Estimated by a model fitted to DFT

formula & method & remark & result \\
\hline
La(001)/Al-terminated aluminium diboride-structured AlB$_2$(0001) & ML-r2SCAN+rVV10 & this method has passed no lab check, and failed one on pairs that react & separation work 2.1 J/m² \\
tetragonal Hf$_2$Ge(101) grown on cubic ZrRu(100) & ML-r2SCAN+rVV10 & - & ideal work of separation (W$_{sep}$) 4.7 J/m² \\
hexagonal Mg(0001) grown on orthorhombic ZnAs(010) & ML-r2SCAN+rVV10 & this method failed a lab check: work of separation & ideal work of separation (W$_{sep}$) 1.2 J/m² \\
Im-3m K(111) on P-3m1 Sb2Te(0001) & ML-r2SCAN+rVV10 & - & ideal work of separation (W$_{sep}$) 0.9 J/m² \\
monoclinic ZrSe$_3$(001) grown on tetragonal BaWO$_4$(001) & ML-r2SCAN+rVV10 & - & ideal work of separation (W$_{sep}$) 0.3 J/m² \\
body-centered cubic Nb(100) grown on cubic ErSb(100) & ML-r2SCAN+rVV10 & - & ideal work of separation (W$_{sep}$) 2.4 J/m² \\
Cu3Au-type NbIr$_3$(111) grown on rhombohedral Ba$_3$As$_2$O$_8$(0001) & ML-r2SCAN+rVV10 & this method failed a lab check: work of separation & ideal work of separation (W$_{sep}$) 1 J/m² \\
monoclinic Pt$_3$Si(11-1) grown on hexagonal MoS$_2$(0001) & ML-r2SCAN+rVV10 & this method failed a lab check: work of separation & ideal work of separation (W$_{sep}$) 1.1 J/m² \\
Pm-3m NbIr3(100) on Fm-3m YSb(100) & ML-r2SCAN+rVV10 & - & ideal work of separation (W$_{sep}$) 3.2 J/m² \\
Pb(111)/CrB-structured NbB(111) & ML-r2SCAN+rVV10 & this method has passed no lab check, and failed one on pairs that react & separation work 1.9 J/m² \\
P6/mmm SrPd5(10-10) on Fm-3m NaCl(100) & ML-r2SCAN+rVV10 & this method failed a lab check: work of separation & ideal work of separation (W$_{sep}$) 0.5 J/m² \\
body-centered cubic W(110) grown on hexagonal close-packed Lu(0001) & ML-r2SCAN+rVV10 & - & ideal work of separation (W$_{sep}$) 4 J/m² \\
β-TeO$_3$(0001) grown on cubic Xe(111) & ML-r2SCAN+rVV10 & - & ideal work of separation (W$_{sep}$) 0.2 J/m² \\
face-centered cubic Pd(100) grown on hexagonal K$_3$Bi(10-10) & ML-r2SCAN+rVV10 & this method failed a lab check: work of separation & ideal work of separation (W$_{sep}$) 1.4 J/m² \\
D03-ordered Fe$_3$Al(110) grown on orthorhombic perovskite BaTiO$_3$(010) & ML-r2SCAN+rVV10 & this method failed a lab check: work of separation & ideal work of separation (W$_{sep}$) 1.8 J/m² \\
Fm-3m ThGe(100) on Cmc21 BaZnF4(010) & ML-r2SCAN+rVV10 & this method failed a lab check: work of separation & ideal work of separation (W$_{sep}$) 0.8 J/m² \\